Estimates, from a fitted model

# ML-estimated band gap [electronvolts]; ML-estimated Debye temperature θ_D [K]
K2Si0.1Sn1.9Hg3S8: 2.5 160
BaCu2GeTe4: 0.9 190
SbS2PbBr: 1.8 170
Cd0.96Hg0.04Te3Zn2: 1.9 200
Zn0.8Mg0.2WO4: 3.8 380
NaBaCO3F: 6.2 330
CaF0.75Cl0.25BiS2: 1.1 240
SmO(OH): 5.2 380
LiBi0.2Sb0.8Te2: 0.13 180
CdGa2HfS6: 2.6 250
Li4Al6Zn3Te14: 2.7 210
Ta2Tl4Te0.56S10.44: 1.6 150
CuGa0.5Ag0.5O2: 1.6 320
Pr1.92Er0.08MoO6: 3.2 360
Zn1.84Hg0.16SeS: 2.5 280
GeCl2: 4.1 180
Cs6Sn9Hg3Mo2Se28: 1.7 140
Ge0.75Si0.25O2 [P42/mnm]: 5.4 820
KGaSn2Te2Se10: 1.6 170
Ba2TbInSe5: 2.3 210
Si0.93Ge0.07O2: 8.0 560
Rb0.4Cs1.6TeF6: 5.2 160
Ca2As2S3O2: 2.7 280
SrSiS3: 4.0 290